Compound & Space group & System & Theory & Result \\
\hline
BaTb2O4 & Pnma, #62 & - & ML-r²SCAN & effective mass of holes 3.19 m_e \\
Ni2GaSeS2 & P1 & carriers: holes & ML-HSE06 with spin-orbit coupling where it matters, averaged at 300 K, over all directions & average hole effective mass (HSE06) 1.34 m_e \\
NH4Mn(SO4)F & P21/c & - & ML-r2SCAN+rVV10 & effective mass of holes 18.8 m_e \\
C6H4ZnNO5Ni & P2_1/c, #14 & - & ML-r2SCAN+rVV10 & effective mass of holes 11.9 m_e \\
KCaNbIn2F14 & P65 & - & ML-r²SCAN & effective mass of holes 28.7 m_e \\
HgBeS2 & I-42d, #122 & - & ML-r²SCAN & effective mass of holes 0.89 m_e \\
TlIn5I6 & C2/m, #12 & - & ML-r2SCAN+rVV10 & effective mass of holes 0.277 m_e \\
K4RbNaAs2 & P-6m2 & - & ML-r2SCAN+rVV10 & effective mass of holes 3.9 m_e \\
FeSeO3 & R-3, #148 & - & ML-r2SCAN+U & effective mass of holes 12.9 m_e \\
SrSc3Zn4Sn2N9 & Cc, #9 & - & ML-r²SCAN & effective mass of holes 2.07 m_e \\
GeP2 & Pnma & - & ML-r²SCAN & effective mass of holes 0.67 m_e \\
Sr2MgTaO5F & Cm, #8 & - & ML-r²SCAN & effective mass of holes 2.06 m_e \\